These calculated values have been blurred a little, so none is exact.

The table lists the approximate hybrid DFT (HSE06) binding energy Eb (neutral pair from neutral constituents, positive = bound) for a N–vacancy defect pair (N_O–Vac_O) in sinoite (disilicon dinitride oxide) as about 0.1 eV.
The predicted binding energy Eb (neutral pair from neutral constituents, positive = bound) for Ge on Ga's site next to Sn on Ga's site in wurtzite GaN (P63mc), using approximate hybrid DFT (HSE06), is about -0.87 eV.
The approximate hybrid DFT (HSE06) result for the binding energy Eb (neutral pair from neutral constituents, positive = bound) of Ca on Hf's site next to Ti on Hf's site in monoclinic HfO2 (P21/c) (remark: the host may rearrange around Ca_Hf–Ti_Hf(0); the host may rearrange around Ca_Hf(0)) is about 0.2 eV.
Based on approximate hybrid DFT (HSE06), the binding energy Eb (neutral pair from neutral constituents, positive = bound) for a Zn–H defect pair (Zn_Ga–H_i) in gallium antimonide-I is estimated at 1.02 eV.
The entry for an Y–Y defect pair (Y_Hf–Y_Hf) in ordered Hf0.5Zr0.5O2 (Pc, ordered mixed crystal) records the approximate hybrid DFT (HSE06) binding energy Eb (neutral pair from neutral constituents, positive = bound) as -0.08 eV.
Going by approximate hybrid DFT (HSE06), the binding energy Eb (neutral pair from neutral constituents, positive = bound) for a C–Si defect pair (C_As–Si_Ga) in zincblende gallium(III) arsenide should be about 2.24 eV.
As for a F–N defect pair (F_C–N_C) in 4H-silicon carbide, the binding energy Eb (neutral pair from neutral constituents, positive = bound) with approximate hybrid DFT (HSE06) comes out at 1.67 eV.
For an As–Mg defect pair (As_N–Mg_Ga) in hexagonal gallium(III) nitride (remark: As_N–Mg_Ga can rearrange into a lower defect), the approximate hybrid DFT (HSE06) binding energy Eb (neutral pair from neutral constituents, positive = bound) is 0.80 eV.
